| Formula | Functional | Remark | n-type Schottky barrier height [eV] |
|---|---|---|---|
| FeAl/β-Ga2O3(100) stack | ML-r2SCAN with HSE06 band edges | this method failed a lab check | 0.00 |
| BeAu on O-terminated diamond(001) | ML-r2SCAN with HSE06 band edges | this method failed a lab check | 3.20 |
| Ti2AlC/Si(110) stack | ML-r2SCAN with HSE06 band edges | this method failed a lab check | 0.31 |
| ZrGe/InP(110) stack | ML-r2SCAN with HSE06 band edges | this method failed a lab check | 0.26 |